Surrogate-model predictions

ML-r²SCAN+rVV10 gives I4/mcm Cr5B3(001) on Fm-3m Cu(100) a work of separation of 4.11 J/m².
ML-r²SCAN+rVV10 predicts that Sr3P4(010) on top of CaGe2O5(10-1) has a work of separation of 1.31 J/m².
ML-r²SCAN+rVV10 predicts that Mo3Te4(10-11) on top of GaF3(01-12) (remark: this method failed a lab check: work of separation) has a work of separation of 0.51 J/m².
ML-r²SCAN+rVV10 predicts that TlF(100) on top of BiAlO3(11-20) has a work of separation of 0.4 J/m².
ML-r²SCAN+rVV10 predicts that CoGe2(201) on top of Ta2C(0001) has a work of separation of 4.52 J/m².
ML-r²SCAN+rVV10 predicts that TiW(111) [bcc (111)] on top of Al(110) has a work of separation of 4.35 J/m².
ML-r²SCAN+rVV10 gives β-YF3-type YF3(010) covered by Ru(0001) (remark: this method failed a lab check: a work of adhesion's change between two substrates) a work of separation of 0.43 J/m².
ML-r²SCAN+rVV10 predicts that Fd-3m HfW2(111) on I4/mmm Y2BiO2(001) has a work of separation of 3.2 J/m².
ML-r²SCAN+rVV10 gives Si-ended A15-type V3Si(111) covered by Pt3Sn(111) (remark: this method has passed no lab check, and failed one on pairs that react) a work of separation of 3.72 J/m².
ML-r²SCAN+rVV10 gives scheelite-type CaMoO4(112) covered by Sn(100) (remark: this method failed a lab check: a work of adhesion's change between two substrates) a work of separation of 0.4 J/m².
ML-r²SCAN+rVV10 predicts that SrTiO3(110) on top of perovskite CaSnO3(001) has a work of separation of 2.92 J/m².
ML-r²SCAN+rVV10 predicts that Al4C3(0001) on top of hexagonal CdSe(0001)A has a work of separation of 0.28 J/m².
ML-r²SCAN+rVV10 predicts that CoGa3(001) on top of Pr(0001) has a work of separation of 2.86 J/m².
ML-r²SCAN+rVV10 predicts that NbPd3(101) on top of Cs(100) has a work of separation of 1.39 J/m².
ML-r²SCAN+rVV10 gives NiAl(110) on top of Ti2AlN(0001) a work of separation of 4.4 J/m².
ML-r²SCAN+rVV10 gives P63/mmc TlInS2(0001) on R-3m KErTe2(0001) a work of separation of 0.56 J/m².